ML-r2SCAN+rVV10 gives Cu<sub>4</sub>Ga<sub>2</sub>Al<sub>7</sub>NbNa<sub>2</sub> in Cmmm, #65 a density of 4.4 g/cm³.
ML-r2SCAN predicts that BaMn<sub>2</sub>Zr<sub>3</sub> in P-3m1, #164 has a density of 5.8 g/cm³.
ML-r2SCAN gives SnFeTa<sub>2</sub> in P4/mmm, #123 a density of 13 g/cm³.
ML-vdW-DF-cx predicts that NbCAs in P4/nmm has a density of 7.5 g/cm³.
ML-r2SCAN gives SrK<sub>4</sub>F<sub>6</sub> in R-3c, #167 a density of 2.9 g/cm³.
ML-r2SCAN predicts that In<sub>5</sub>Al<sub>5</sub>Na<sub>2</sub>K<sub>2</sub>O<sub>17</sub> in C2/c, #15 has a density of 4.6 g/cm³.
ML-r2SCAN gives Y<sub>5</sub>O<sub>2</sub>Si in Pbam, #55 a density of 5.0 g/cm³.
ML-HSE06 gives TiGd<sub>3</sub>O<sub>5</sub>N in Cmc2<sub>1</sub>, #36 a density of 7.1 g/cm³.